Crystal	Space group	Case	Theory	Remark	Result
K₃Ba₉PoBi₃Pb₄	P-1, No. 2	temperature: 300 K	ML-r2SCAN+rVV10	-	κ_L (isotopically pure) 0.49 W m⁻¹ K⁻¹
HfOs on amorphous Al2O3	-	-	ML-r²SCAN	a learned potential made the glass	rigid work of separation 3.28 J/m^2
a-Se-Ga-Ge-Sb (24 at.% Ga, 21 at.% Ge and 13 at.% Sb, balance Se)	-	-	ML-r2SCAN+D3	a learned potential made the glass	predicted band gap excluding tail states 1.48 eV
Sn₃CdAu₂S₈	P2₁/m, No. 11	-	ML-r²SCAN	-	mean κ_lat at 300 K with no phonon–isotope scattering (r2SCAN phonon BTE) 0.94 W m⁻¹ K⁻¹